Estimates, from a fitted model

# ML-estimated band-gap energy [electron volts]; ML-estimated volume per atom [Å^3]; ML-estimated Debye θ [K]
K6PS5Br = 3.3, 29.6, 200
K9Te2F5 = 3.9, 26.1, 250
CsDyZn0.9Cd0.1Se3 = 2.5, 29.9, 180
RbAgSnSe3 = 1.6, 30.2, 150
Li3Al3Ge2Se10 = 2.7, 24.1, 250
CuH4NCl3 = 2.9, 13.56, 250
RbCa1.2Ba0.8Ta3O10 = 3.8, 14.50, 380
BaZr0.98Fe0.02O3 = 4.0, 14.60, 540